Rough figures, taken from calculations and perturbed at random

Q: What does approximate HSE06 give for a vacancy on the N sublattice in the first coordination shell of P substituting for N in wurtzite GaN?
A: The binding energy (positive if they attract) (Fermi level at the valence band's top) is 0.16 eV.

Q: What does approximate HSE06 give for Mg on Ti's site next to a vacancy of Sr in tetragonal SrTiO3 (remark: sensitive to the host's soft mode; the perfect host can distort, which the reference lacks; the host may rearrange around Mg_Ti–v_Sr(0); Mg_Ti–v_Sr(-4) may not be converged)?
A: The 0/-4 level below the conduction band minimum is 2.29 eV.

Q: What does approximate HSE06 give for In atom at an interstitial site in charge state +1 in θ-Al2O3?
A: The long-range migration barrier (along [0 1 0]) is 0.88 eV.

Task: estimate the approximate HSE06 result for Ca replacing a Hf atom paired with a Cu interstitial in baddeleyite-type HfO2.
Answer: binding energy (positive if they attract) (Ca_Hf(-2) + Cu_i(-1) → Ca_Hf–Cu_i(-3)) 0.14 eV

Task: estimate the approximate HSE06 result for C at an interstitial site immediately neighbouring a single C interstitial in diamond.
Answer: binding energy of the -1 complex 6.61 eV

Task: estimate the approximate HSE06 result for Sc on the Zr sublattice paired with the Ga-on-Zr substitution at nearest-neighbour distance in monoclinic ZrO2 (remark: the host may rearrange around Ga_Zr–Sc_Zr(0)).
Answer: charge-neutral pair binding energy 2.08 eV

Task: estimate the approximate HSE06 result for substitutional Be on the B site adjacent to C substituting for N in bulk hexagonal BN.
Answer: transition level above valence band (0/-1) 1.98 eV

Task: estimate the approximate HSE06 result for the La_Zr-N_O pair in HfZrO4 in Pc (an ordered alloy).
Answer: fixed-charge binding energy (q = -2) -0.3 eV